Estimates, from a fitted model

For each compound: ML-estimated shear modulus [GPa]; ML-estimated bulk modulus B [GPa]; ML-estimated total thermal conductivity [W/(m K)]
MnSi$_2$ | 119, 152, 10.3
CrSi1.3Bi0.7 | 52, 85, 3.45
Al$_{0.4681}$Te$_{0.0299}$Mn$_{0.494}$Ni$_{1.008}$ | 51, 139, 31.0
FePtSr | 30.1, 80, 13.3
BeFe2O4 | 82, 194, 9.9
Mg$_{0.8}$Be$_{0.2}$F$_2$ | 50, 92, 9.1
Ca2GeSO6 | 34.7, 70, 2.07
Ti$_2$AlC$_{0.51}$N$_{0.49}$ (#194) | 122, 153, 31.5
CaCuTe | 30.4, 47.4, 2.50
Mn$_2$W | 118, 231, 11.2
V$_2$Al$_{0.2}$Ni$_{0.8}$C | 96, 210, 14.8
CaPb$_2$Se$_3$ | 27.0, 49.6, 0.93
Pd$_{0.01}$Rh$_{0.99}$ | 147, 268, 151
Cu$_2$Ga$_{0.06}$Ge$_{0.94}$Se$_3$ | 21.9, 47.7, 1.59
AlNV$_2$ (#194) | 119, 180, 27.8
Dy2Zr2O7 | 92, 169, 1.94